# Properties predicted by machine learning for possibly hypothetical materials (not calculations)

When TaRu in contact with Ge(100) is calculated with ML-r²SCAN with HSE06 band edges (remark: this method failed a lab check), the electron barrier is 0.59 eV.